Machine-learning estimates for materials that may not exist (not calculations):

| Compound | Symmetry | Theory | Electronic contribution to the dielectric constant from r2SCAN |
|---|---|---|---|
| monoclinic V2O2(Se2O5)(SeO3)2 | Pc | ML-DFT-r2SCAN | 4.53 |